{"compound": "Ba3Y(BSe3)3", "space_group": "R-3", "system": "(3-2-12) surface", "method": "ML-r2SCAN", "ionization energy [eV]": 5.29}